Output of a DFT surrogate for known or invented materials (not simulated directly)

With ML-r2SCAN, we obtain for the (11-22) surface of BaTa2O6 [P63/mcm] a surface energy of 0.72 J m-2.